Surrogate-model predictions

Task: estimate the ML-estimated HSE06 result for an indium–hafnium defect pair (In_i–Hf_Zn) in monoclinic IGZO (P2/m, monoclinic) (ordered alloy phase).
Answer: binding energy of the complex ((Hf_Zn-In_i) (q = +2) formed from Hf_Zn (q = +2) + In_i (q = +1) + e⁻, positive = bound) -0.32 eV

Q: What does ML-predicted HSE06 give for As on O's site next to a vacancy of Al in theta-Al2O3 (C2/m)?
A: The binding energy of the complex ((As_O-V_Al) (q = -1) formed from As_O (q = +1) + V_Al (q = -2), positive = bound) is 4.37 eV.

Task: estimate the estimated HSE06 result for a fluorine–beryllium defect pair (F_O–Be_Hf) in monoclinic hafnium oxide (P21/c, monoclinic) (remark: shallow levels aren't counted).
Answer: transition level ε(+/−) measured from the VBM 1.13 eV

Task: estimate the ML-predicted HSE06 result for a manganese–palladium defect pair (Mn_i–Pd_Si) in diamond cubic silicon.
Answer: binding energy of the complex ((Pd_Si-Mn_i) (q = -1) formed from Pd_Si (q = -1) + Mn_i (q = 0), positive = bound) 1.43 eV

Task: estimate the ML-HSE06 result for a zirconium–fluorine defect pair (Zr_B–F_As) in zinc-blende boron arsenide.
Answer: binding energy of the complex ((F_As-Zr_B) (q = 0) formed from F_As (q = -1) + Zr_B (q = +1), positive = bound) 2.36 eV

Q: What does surrogate HSE06 give for a vacancy–calcium defect pair (V_N–Ca_B) in hexagonal boron nitride?
A: The binding energy of the complex ((Ca_B-V_N) (q = -1) formed from Ca_B (q = -1) + V_N (q = 0), positive = bound) is 3.84 eV.

Q: What does ML-HSE06 give for Al on Ga's site next to W on Ga's site in wurtzite GaN (P63mc) (remark: shallow levels aren't counted)?
A: The transition level ε(+/0) measured from the VBM is 2.9 eV.

Task: estimate the estimated HSE06 result for gallium hopping between interstitial positions in orthorhombic disilicon dinitride oxide (Cmc21, orthorhombic) (-1 charge state).
Answer: migration barrier 0.76 eV

Task: estimate the estimated HSE06 result for a titanium–strontium defect pair (Ti_Hf–Sr_Hf) in monoclinic ordered Hf0.5Zr0.5O2 (Pc, monoclinic) (ordered alloy phase).
Answer: binding energy of the complex (neutral pair from neutral constituents, positive = bound) 0.69 eV

Task: estimate the ML-predicted HSE06 result for an oxygen–oxygen defect pair (O_i–O_i) in germanium-I.
Answer: binding energy of the complex ((O_i-O_i) (q = 0) formed from O_i (q = 0) + O_i (q = 0), positive = bound) 0.6 eV

Task: estimate the surrogate HSE06 result for a phosphorus–iron defect pair (P_Si–Fe_Si) in quartz (silica) (P3221, trigonal).
Answer: binding energy of the complex ((Fe_Si-P_Si) (q = +1) formed from Fe_Si (q = 0) + P_Si (q = +1), positive = bound) 0.31 eV

Q: What does ML-estimated HSE06 give for Au on Si's site next to Ba on Si's site in zinc-blende SiGe (F-43m) (an ordered alloy) (remark: shallow levels aren't counted)?
A: The transition level ε(0/−) measured from the VBM is 0.36 eV.

Q: What does ML-HSE06 give for a zirconium–titanium defect pair (Zr_Sc–Ti_Sc) in cubic scandium oxide (Ia-3, cubic) (remark: shallow levels aren't counted)?
A: The transition level ε(+/0) measured down from the CBM is 1.07 eV.

Task: estimate the surrogate HSE06 result for C on Sr's site next to Mg on Ti's site in tetragonal SrTiO3 (I4/mcm) (remark: shallow levels aren't counted).
Answer: transition level ε(2−/4−) measured from the VBM 3.29 eV

Q: What does estimated HSE06 give for Mg on C's site next to Ti on C's site in C (Fd-3m)?
A: The binding energy of the complex ((Mg_C-Ti_C) (q = +2) formed from Mg_C (q = +1) + Ti_C (q = +1), positive = bound) is 4.37 eV.

Task: estimate the surrogate HSE06 result for In on C's site next to a vacancy of Si in 3C-SiC (F-43m).
Answer: binding energy of the complex ((In_C-V_Si) (q = 0) formed from In_C (q = 0) + V_Si (q = 0), positive = bound) 4.71 eV

Q: What does estimated HSE06 give for Cd on In's site next to interstitial Na in zinc-blende InP (F-43m)?
A: The binding energy of the complex (Fermi level at the conduction band minimum, positive = bound) is 0.43 eV.

Q: What does ML-estimated HSE06 give for a lithium–vacancy defect pair (Li_i–V_O) in bixbyite yttrium oxide (remark: shallow levels aren't counted)?
A: The transition level ε(0/−) measured from the VBM is 5.31 eV.

Task: estimate the estimated HSE06 result for a lanthanum–aluminum defect pair (La_Zn–Al_Zn) in wurtzite zinc oxide.
Answer: binding energy of the complex (Fermi level at the valence band maximum, positive = bound) -0.38 eV

Task: estimate the ML-estimated r2SCAN result for Na migration by the vacancy mechanism in TaN (P-6m2) (WC-type, on N's site, paired with a vacancy of N).
Answer: migration barrier 4.86 eV

Task: estimate the ML-HSE06 result for a lanthanum–boron defect pair (La_Ga–B_Ga) in ZB gallium arsenide.
Answer: binding energy of the complex ((B_Ga-La_Ga) (q = 0) formed from B_Ga (q = 0) + La_Ga (q = 0), positive = bound) 0.28 eV

Q: What does ML-predicted HSE06 give for zinc hopping between interstitial positions in β-silicon nitride (P63/m, hexagonal) (neutral)?
A: The migration barrier is 0.16 eV.

Task: estimate the ML-HSE06 result for a nickel–antimony defect pair (Ni_i–Sb_Ga) in beta-gallium oxide (C2/m, monoclinic).
Answer: binding energy of the complex ((Sb_Ga-Ni_i) (q = +4) formed from Sb_Ga (q = +2) + Ni_i (q = +2), positive = bound) -1.58 eV

Q: What does surrogate HSE06 give for a sodium–tungsten defect pair (Na_i–W_Cu) in cubic cuprous oxide (Pn-3m, cubic)?
A: The binding energy of the complex ((W_Cu-Na_i) (q = +1) formed from W_Cu (q = 0) + Na_i (q = +1), positive = bound) is 0.09 eV.

Q: What does ML-HSE06 give for an iodine–hafnium defect pair (I_Te–Hf_Cd) in zinc-blende cadmium telluride (remark: shallow levels aren't counted)?
A: The transition level ε(3+/+) measured from the VBM is 0.98 eV.

Task: estimate the surrogate HSE06 result for vacancy-mediated fluorine diffusion on the oxygen sublattice in wurtzite beryllium oxide (P63mc, hexagonal) (+1 charge state).
Answer: migration barrier 4.81 eV

Task: estimate the ML-HSE06 result for argon hopping between interstitial positions in rhombohedral lithium tantalate (R3c, rhombohedral) (neutral).
Answer: migration barrier 0.93 eV

Task: estimate the ML-predicted HSE06 result for Ga on O's site next to Li on Mg's site in MgO (Fm-3m) (remark: shallow levels aren't counted).
Answer: transition level ε(0/−) measured down from the CBM 2.74 eV

Q: What does estimated HSE06 give for a tungsten–boron defect pair (W_Zr–B_Zr) in monoclinic zirconia?
A: The binding energy of the complex ((B_Zr-W_Zr) (q = 0) formed from B_Zr (q = -1) + W_Zr (q = +1), positive = bound) is 0.61 eV.

Q: What does surrogate HSE06 give for a sodium–molybdenum defect pair (Na_W–Mo_W) in 2H-tungsten disulfide (P63/mmc, hexagonal) (remark: shallow levels aren't counted)?
A: The transition level ε(2−/3−) measured down from the CBM is 0.47 eV.

Q: What does ML-predicted HSE06 give for N on F's site next to interstitial Cu in CaF2 (Fm-3m)?
A: The binding energy of the complex (neutral pair from neutral constituents, positive = bound) is 6.2 eV.

Task: estimate the estimated r2SCAN result for scandium hopping between interstitial positions in wurtzite aluminum nitride (P63mc, hexagonal) (+1 charge state).
Answer: migration barrier 1.73 eV